Learned estimates of DFT results for materials that may not exist (not first-principles results).

At the ML-r2SCAN level, the dilute limit of Zn doping in In in I4/mmm shows a dissolution energy from the elemental solute of 0.41 eV.
At the ML-r2SCAN level, KNp3O9 in Cc shows a predicted bandgap of 0.60 eV.
At the ML-r2SCAN level, CoRbO<sub>2</sub> in Cmce shows a shear modulus G of 17.1 GPa.
At the ML-HSE06 level, a TcSrSeO<sub>6</sub>(0001) slab in P312 (from the bulk band edges) shows an IP of 4.01 eV.
At the ML-r2SCAN+rVV10 level, Sn<sub>6</sub>Hf<sub>5</sub>PtS<sub>24</sub> in P-31m shows a lattice contribution to the thermal conductivity at 300 K (directional average, single isotope per element, r2SCAN + BTE) of 5.1 W m-1 K-1.
According to ML-r2SCAN+rVV10, a v<sub>S</sub> (q = 0) center in AgTmS<sub>2</sub> in I4<sub>1</sub>md (S-rich) has a formation energy of 2.82 eV.
According to ML-HSE06, Sr(H<sub>2</sub>PO<sub>4</sub>)<sub>2</sub>·H<sub>2</sub>O in P-1 has a high-frequency relative permittivity of 2.37.
According to ML-r2SCAN, amorphous SiO2/HfO2 with an oxide layer of 50% Al and 50% Sc, at 3.6×10¹⁴ cations/cm² (remark: a learned potential made the glass; this method failed a lab check; the HfO2 is largely crystalline) has a V<sub>t</sub> shift of -0.018 V.